# Surrogate-model predictions for possibly hypothetical materials (not first-principles results)

ReRh2Zr3 (space group P-3m1) | ML-r2SCAN meta-GGA | volume magnetization μ0M 0.04 T
Cu3Mn2O12PbRu2 (space group C2/m) | ML-r2SCAN+U | volume magnetization μ0M 0.22 T
AgBr4Np (space group C2/c) | ML-r2SCAN+rVV10 | volume magnetization μ0M 0.23 T
AmBaCs3Gd11O24 (space group P1) | ML-HSE06 hybrid DFT | volume magnetization μ0M 0.53 T
CuNiO12Ta4 (space group C2) | ML-HSE06 hybrid DFT | volume magnetization μ0M 0.03 T
Bi8Cu10O29WY (space group R3m) | ML-r2SCAN+U | volume magnetization μ0M 0.04 T
AgCo3O2F6 (space group P2/m) | ML-r2SCAN+U | volume magnetization μ0M 0.01 T
YNi8Ge5 (space group Cmm2) | ML-r2SCAN meta-GGA | volume magnetization μ0M 0.02 T
Cu2H3KO10W2 (space group C2/m) | ML-r2SCAN meta-GGA | volume magnetization μ0M 0.02 T
C7H9CoNO7 (space group P-1) | ML-r2SCAN+U | volume magnetization μ0M 0.12 T
CuRh2Si (space group Fm-3m) | ML-r2SCAN meta-GGA | volume magnetization μ0M 0.06 T
FeIrMoRe (space group Fmmm) | ML-r2SCAN meta-GGA | volume magnetization μ0M 0.02 T
Ce3MnNb3O10 (space group P2_1/c) | ML-r2SCAN+U | volume magnetization μ0M 0.07 T
La6NiSn2 (space group P2_1/m) | ML-r2SCAN meta-GGA | volume magnetization μ0M 0.04 T
B4TaV (space group P4/mmm) | ML-r2SCAN+rVV10 | volume magnetization μ0M 0.01 T
Na3Cr2Ge3RhO12 (space group P4bm) | ML-r2SCAN meta-GGA | volume magnetization μ0M 0.00 T
InNi2U (space group Fm-3m) | ML-r2SCAN meta-GGA | volume magnetization μ0M 0.01 T
MnV2O6 (space group Amm2) | ML-HSEsol | volume magnetization μ0M 0.10 T
Au3CrFeIr3La (space group P4/mmm) | ML-r2SCAN meta-GGA | volume magnetization μ0M 0.01 T
TlMnScSe3 (space group Cmcm) | ML-r2SCAN+rVV10 | volume magnetization μ0M 0.00 T
FeGa4O8Sr (space group I-4m2) | ML-r2SCAN+U | volume magnetization μ0M 0.02 T
Ga12GdMn6PrTa6 (space group R-3m) | ML-r2SCAN meta-GGA (remark: 4f moments left out) | volume magnetization μ0M 0.06 T
Cr2Li3O6Ru (space group R3m) | ML-r2SCAN+U | volume magnetization μ0M 0.01 T
Al15Mg8MnO32 (space group R-3m) | ML-PBE0 | volume magnetization μ0M 0.07 T